This document contains no calculations or measurements, only machine-learned estimates of what each named method would give. Some random noise has been added.

[estimated HSE06] The incremental interstitial binding energy for interstitial N added to a vacant site bordered by three C in substitutional positions in germanium (remark: all defects neutral) is about 3.83 eV.
For the binding energy of Si containing substitutional Sc on the Si site and one Pt atom in an interstitial position as nearest neighbours (remark: all defects neutral), estimated HSE06 yields 3.3 eV.
Estimated HSE06 complex binding energy (sum of the two neutral formation energies minus that of the neutral pair) for SiGe, ordered as zinc blende (the real alloy is random) with a single Ru interstitial sitting right next to vanadium substituting for Ge: 1.35 eV.
Here the defect-pair binding energy (all species neutral, positive for attraction) for Pt at an interstitial site captured by an empty Si lattice site in SiGe, ordered as zinc blende (the real alloy is random) is given by estimated HSE06 as 3.51 eV.
We report the estimated r2SCAN work of separation (relaxed separated slabs minus the joined interface, per unit area, with the impurity on its preferred side) for the interface between Pd(111) and tetragonal zirconia-type HfO2(101) containing a sheet density of 4.5e14 Mn atoms per cm² (remark: not checked against measurements) as 1.30 J/m2.
Estimated r2SCAN predicts the segregation energy (negative when the best interface site is more stable than a site inside the semiconductor) for the Tl/SiGe(110) heterointerface hosting the Pd_i defect (remark: an idealized interface) to be -1.3 eV.
Our estimated HSE06 estimate of the binding energy (drop in energy from two distant neutral defects to one neutral pair) for BeO (P63mc) containing the Sb-on-Be substitution and Ru at a site normally held by Be as nearest neighbours is about 2.2 eV.
Result for a single Be4V defect in silicon with an extra Pt atom between lattice sites attached, estimated HSE06 level, trapping energy (energy released when the neutral cluster binds one more neutral interstitial): about 2.9 eV.
For the Au_i defect and a vacant N site side by side in AlN, we find the estimated HSE06 pair binding energy (energy of the isolated neutral defects minus that of the neutral pair) to be about 7.4 eV.
The estimated HSE06 data give the binding energy (drop in energy from two distant neutral defects to one neutral pair) for a defect pair in α-quartz SiO2 with interstitial Li next to C on the O sublattice as about 4.13 eV.
[estimated r2SCAN] The relaxed work of separation (cost per unit area of detaching the film, with the impurity on the more favourable face) for the In(101)/MoB2(10-14) (rhombohedral MoB2 structure) stack with S at a dose of 4.3e14 cm^-2 between the layers (remark: not checked against measurements) is about 0.6 J/m2.
The value we adopt for the estimated HSE06 binding energy (cost of moving the two defects far apart, all species neutral) of the first-neighbour pair formed by Li at an interstitial site and substitutional Sb in Ge is 0.5 eV.
Method: estimated HSE06; property: binding energy (drop in energy from two distant neutral defects to one neutral pair); structure: the Sc-on-Ge substitution paired with substitutional Nb on the Ge site at nearest-neighbour distance in SiGe; value: about 1.73 eV.
For a defect pair in silicon with an interstitial Hf atom next to the Br-on-Si substitution, the pair stabilization energy (energy saved by combining two neutral defects into a neutral complex) at the estimated HSE06 level of theory is 2.3 eV.
Note on the nearest-neighbour pair of one Mg atom in place of a host Si atom and Hf on the Ge sublattice in SiGe, ordered as zinc blende (the real alloy is random) (remark: all defects neutral): pairwise binding energy with estimated HSE06 is 1.2 eV.
Within estimated HSE06, the association energy (energy released on pairing, with all species neutral) for a complex of interstitial Mn and Na at an interstitial site at nearest-neighbour separation in Hf0.5Zr0.5O2 in hafnia's polar orthorhombic form, with Hf and Zr in alternate (001) planes comes to 1.28 eV.
